- CrTaO4 in P2_1/c, no. 14: ML-r2SCAN isotopically pure average lattice thermal conductivity at 300 K (r2SCAN, BTE) 13.4 W m⁻¹ K⁻¹
- Nb3Os on top of ZnO(0001): ML-r2SCAN interfacial energy σ -1.40 J/m2
- LiCaMoSb in P4/nmm: ML-PBEsol compression modulus 55 GPa
- SrCrO4 in P2/c, no. 13: ML-r2SCAN clamped-ion permittivity ε_∞ computed with the r2SCAN functional 3.71
- Al48ZrGe11O96 in C2/m, no. 12, for T = 300 K: ML-r2SCAN κ_lat without phonon-isotope scattering 21.0 W m⁻¹ K⁻¹
- KB3MoW2Se7S4 in P-1, no. 2: ML-G0W0 with spin-orbit coupling predicted energy band gap 2.20 eV
- Cs2NaLiH8N4 in Cmce: ML-r2SCAN and r2SCAN+rVV10 static ε_r 7.4
- Cu3Au(111) on Nb2O5(111) (B-type pentoxide structure): ML-r2SCAN+rVV10 with HSE06 band edges φ_Bn 0.56 eV
- Sc4Ta3C7 in R-3m, (01-18) surface: ML-PBEsol electron work function 4.24 eV
- La3O4F in R-3m: ML-r2SCAN predicted energy band gap 4.29 eV
- Cd2Si3Se8 in Pnma, no. 62: ML-r2SCAN effective mass (holes) 1.74 m₀
- film of LuNiSb(110) [F-43m] on BeSiN2(100) [Pna2_1]: ML-r2SCAN+rVV10 (remark: this method failed a lab check) work of interfacial separation 2.03 J/m2
- Ba2TiReN4 in P21/m: ML-r2SCAN enthalpy of formation -1.08 eV atom⁻¹
- C5H3ClAuNS in P2_1/c, no. 14: ML-r2SCAN+rVV10 m_e* 3.2 m₀
- Ag(001)/BaO(001) (rock salt structure) stack: ML-r2SCAN+rVV10 with HSE06 band edges φ_Bn 1.80 eV
- Hf15Sc10Zn6C12N8 in P3m1, no. 156: ML-r2SCAN enthalpy of formation -1.19 eV atom⁻¹
- ZnCrO3 in C2/c, (110) surface: ML-r2SCAN+U ionization potential 6.03 eV
- Rb2OSeCl4 in Cmcm, no. 63, (021) slab, from the bulk band edges: ML-r2SCAN ionization potential 6.50 eV
- Mg3SeS2 in Cc, no. 9, (010) slab: ML-r2SCAN+D4 ionization potential 6.58 eV
- monolayer BiOBr on Pd(111): ML-r2SCAN+rVV10 unrelaxed work of separation W_sep 0.65 J/m2
- CoHfF6 in C2/m, no. 12, (011) slab: ML-r2SCAN+U ionization potential 7.57 eV
- amorphous (GeO2)0.368(In2O3)0.149(TeO2)0.264(ZrO2)0.218: ML-r2SCAN+rVV10 (remark: a learned potential made the glass) ρ 5.36 g cm⁻³
- RbF in P6_3/mmc, no. 194: ML-r2SCAN effective mass (holes) 5.4 m₀
- GaAs(100) [F-43m] deposited on YF3(010) [Pnma]: ML-r2SCAN+rVV10 with HSE06 band edges valence band offset of GaAs with respect to YF3 6.53 eV
- Sc12TaAg2AsS11 in Pmm2, no. 25: ML-r2SCAN+rVV10 predicted energy band gap 0.00 eV
- Nd2BeMn17N8 in Fmmm: ML-r2SCAN enthalpy of formation -0.56 eV atom⁻¹
- K2Si3O3N3H in Cmcm, no. 63: ML-HSE06 predicted energy band gap 5.34 eV
- Cu2In2Te3S in C2, no. 5, magnesium substitutional on indium, Δμ at the growth limit of lowest defect ΔH_f: ML-r2SCAN+rVV10 with HSE06 band edges (remark: further charges may be stable) formation energy with the Fermi level at midgap 0.54 eV
- P3121 BeF2(10-10) on Fm-3m PbTe(110), fit 2: ML-r2SCAN+rVV10 with HSE06 band edges valence band offset of BeF2 with respect to PbTe -6.44 eV
- AuCu3 on top of Si(111), with F segregation: ML-r2SCAN interfacial energy σ -0.39 J/m2
- Ag host with Bi solute at T = 700 K: ML-r2SCAN Gibbs free energy of grain boundary segregation -0.32 eV